Q: What does ML-HSE06+SOC give for a GaAsSb (6.25% Sb)/Ge heterostructure, strained to GaAs (001) (remark: this method failed a lab check)?
A: The ΔEv (first layer relative to the second layer) is -0.45 eV.

Q: What does ML-r²SCAN give for glassy 65.8SiO2-22.8Ta2O5-11.4La2O3 (mol%) (remark: a learned potential made the glass)?
A: The formation energy is -3.07 eV per atom.

Q: What does ML-r2SCAN+rVV10 give for the MoSe2 monolayer/Rh (100) interface?
A: The ideal work of separation (unrelaxed) is 1.55 J m⁻².

Q: What does ML-r2SCAN with HSE06 band edges give for LaSe on ZnO (000-1) (remark: this method failed a lab check)?
A: The φBn is 0.32 eV.

Task: estimate the ML-r²SCAN result for TmIr3Ge7 (thulium iridium germanide) (R-3c, no. 167).
Answer: bulk modulus K 158 GPa

Q: What does ML-r²SCAN give for ScRu on Si (001), with interfacial Pd?
A: The interface energy is -0.71 J m⁻².

Task: estimate the ML-HSE06+SOC result for an AlAsSb (75% Sb)/MgSeTe (50% Te) heterostructure, strained to In0.875Al0.125As (110) (remark: this method failed a lab check).
Answer: ΔEv (first layer relative to the second layer) 1.39 eV

Q: What does ML-RPBE give for a TiTa2Nb2Ni14Te(001) slab (I-4m2, no. 119)?
A: The energy of hydrogen adsorption with the revised Perdew–Burke–Ernzerhof (RPBE) functional is -0.14 eV.